Task: estimate the ML-DFT (r2SCAN) result for MnV2CoIrRuW2 (Fm-3m).
Answer: transport spin polarization 4 %

Q: What does ML-DFT (r2SCAN) give for Sc6Ni5P (Immm, no. 71)?
A: The transport spin polarization is 13 %.

Q: What does ML-DFT (r2SCAN) give for CoRh4Pt (P4/mmm, no. 123)?
A: The transport spin polarization is -5 %.

Task: estimate the ML-DFT (r2SCAN) result for CrZnSb (F-43m).
Answer: transport spin polarization 18 %

Task: estimate the ML-DFT (r2SCAN) result for NiPt3 (I4/mmm, no. 139).
Answer: transport spin polarization 9 %

Task: estimate the ML-DFT (r2SCAN) result for Lu2MnGe2 (P4/mbm, no. 127).
Answer: transport spin polarization 23 %

Q: What does ML-DFT (r2SCAN) give for Zr5FeB5RhW4 (P1, no. 1)?
A: The transport spin polarization is -4 %.

Q: What does ML-DFT (r2SCAN) give for InMnP (P-62m)?
A: The transport spin polarization is 22 %.

Q: What does ML-DFT (r2SCAN) give for Y2Fe15Sc2 (R-3m, no. 166)?
A: The transport spin polarization is 63 %.

Task: estimate the ML-DFT (r2SCAN) result for Hf3Re2Ir (P4/mmm, no. 123).
Answer: transport spin polarization 0 %

Task: estimate the ML-DFT (r2SCAN) result for Mn3AuN (Pm-3m, no. 221).
Answer: transport spin polarization 40 %

Task: estimate the ML-DFT (r2SCAN) result for Y15FeNi2Ge6 (C2/m, no. 12).
Answer: transport spin polarization 6 %